Surrogate-model predictions

α-gallium mononitride, substitutional Y impurity at the Ga site paired with a N interstitial by estimated HSE06 => Eb (positive if bound) for Y_Ga[0] + N_i[0] ⇌ (Y_Ga-N_i)[0] 0.32 eV
zinc-blende GaAs (space group F-43m), Lu on Ga's site next to Te on As's site by ML-predicted HSE06 => Eb (positive if bound) for Lu_Ga[0] + Te_As[1+] ⇌ (Lu_Ga-Te_As)[1+] 0.05 eV
alpha-quartz SiO2 (space group P3221), Ba on Si's site next to Ge on Si's site by surrogate HSE06 => Eb (positive if bound) for neutral pair from neutral constituents 0.56 eV
hafnium(IV) oxide (space group No. 29), substitutional B impurity at the Hf site paired with an interstitial Ni atom by ML-HSE06 => Eb (positive if bound) for B_Hf[2-] + Ni_i[0] ⇌ (B_Hf-Ni_i)[2-] 1.64 eV
bixbyite scandium sesquioxide, interstitial Mn diffusion, net charge 0 by surrogate r2SCAN => migration barrier 0.91 eV
alpha-aluminum(III) oxide, substitutional Ga impurity at the Al site paired with a substitutional Te impurity at the O site by ML-predicted HSE06 (remark: shallow levels aren't counted) => (4+/3+) transition level below the conduction band 7.52 eV
anatase TiO2 (space group I41/amd), C on O's site next to Fe on Ti's site by estimated HSE06 (remark: shallow levels aren't counted) => (2+/0) transition level below the conduction band 0.35 eV
α-quartz GeO2 (space group P3121), Si on Ge's site next to Sr on Ge's site by ML-estimated HSE06 => Eb (positive if bound) for Si_Ge[0] + Sr_Ge[0] ⇌ (Si_Ge-Sr_Ge)[0] 0.65 eV